Estimated by a model fitted to DFT

Crystal & Method & Remark & Work of interfacial separation [J m-2] \\
\hline
I4$_1$/amd dimolybdenum nitride (001)/Pm$\bar{3}$m cesium chloride (110) junction & estimated r2SCAN+rVV10 & this method failed a lab check: work of separation & 0.5 \\
I4mm Pb2ZrTiO6(100) [perovskite (110)] on R3m BaTiO3(11-20) & estimated r2SCAN+rVV10 & - & 2.8 \\
P$\bar{6}$m2 niobium nitride (10$\bar{1}$0)/Pm$\bar{3}$m TmAu(111) junction & estimated r2SCAN+rVV10 & - & 2.5 \\
Im$\bar{3}$m cesium(110)/P$\bar{6}$m2 molybdenum phosphide (10$\bar{1}$1) junction & estimated r2SCAN+rVV10 & - & 1.1 \\
Pm-3m LaMg(110) on P42/mnm MoO2(100) & estimated r2SCAN+rVV10 & - & 2.7 \\
Pm$\bar{3}$m LaPb$_3$(100)/Fm$\bar{3}$m silver(111) junction & estimated r2SCAN+rVV10 & - & 1.6 \\
R$\bar{3}$m PtCoO$_2$(01$\bar{1}$2)/R$\bar{3}$m RbLuSe$_2$(0001) junction & estimated r2SCAN+rVV10 & this method failed a lab check: work of separation & 0.5 \\
P63/mmc Hf(10-11) on Fm-3m Li2O(111) & estimated r2SCAN+rVV10 & this method failed a lab check: work of separation & 1.2 \\